Ta₂B/Si (001) contact, with interfacial Cl; ML-r2SCAN with HSE06 band edges (remark: this method failed a lab check); electron barrier height 0.4 eV